Estimated by a model fitted to DFT

Compound	Space group	Case	Method	Result
polar orthorhombic HfO2	-	P_Hf-V_Hf complex	surrogate HSE06	binding energy (positive if they attract) (P_Hf(-3) + v_Hf(-4) → P_Hf–v_Hf(-7)) -0.89 eV
wurtzite AlN	-	In replacing an Al atom paired with an O interstitial	estimated HSE06	fixed-charge binding energy for In_Al(0) + O_i(-2) → In_Al–O_i(-2) 0.23 eV
β-SiC	-	Cl replacing a C atom beside Ag on the C site	surrogate HSE06	fixed-charge binding energy for Ag_C(-1) + Cl_C(+3) → Ag_C–Cl_C(+2) 1.79 eV
wurtzite GaN	-	Re substituting for Ga adjacent to Sn on the Ga sublattice	ML-predicted HSE06	binding energy (attraction positive) for Re_Ga(-1) + Sn_Ga(+1) → Re_Ga–Sn_Ga(0) 0.45 eV
α-Al2O3	R-3c	Cl occupying one O site immediately neighbouring Sn on the Al sublattice	estimated HSE06	binding energy with the Fermi level at mid-gap -0.41 eV